Estimates from a network trained on simulations for materials that may not exist (not simulated directly):

Calculations on amorphous B2O3-P2O5-SiO2 (molar ratio 36.8:23.2:40) with ML-r2SCAN+rVV10 (remark: a learned potential made the glass) yield a density (d) of 2.2 g cm⁻³. With ML-r2SCAN+rVV10, we obtain for amorphous SnO2-ZnO-Al2O3 (molar ratio 49.1:36.6:14.3) (remark: a learned potential made the glass) a density (d) of 5.6 g cm⁻³.